# Predictions of a model fitted to DFT for materials that may not exist (not calculations)

crystal	space group	functional	remark	lower limit of lattice thermal conductivity [W m-1 K-1]
Cl2SO4	C2/m	ML-r2SCAN	-	0.529
CsNO₃	R3c	ML-r2SCAN	-	0.435
Ru₃Zr₇Ba₁₂N₉	Cmcm	ML-r2SCAN	probably metallic, and in good metals electrons carry most of the heat	0.483
Sn₉Ti₇Mg₃	P6/mmm	ML-r2SCAN	probably metallic, and in good metals electrons carry most of the heat	0.777